Estimated by a model fitted to DFT

monoclinic HfO2 (P2_1/c), Be_Hf-C_Hf associate by ML-predicted HSE06 (remark: shallow levels aren't counted) → (+3/+2) charge transition level above the VBM 0.35 eV
4H-SiC (P6_3mc), Cl_C-Y_Si associate by ML-predicted HSE06 (remark: shallow levels aren't counted) → (+2/+1) charge transition level above the VBM 2.33 eV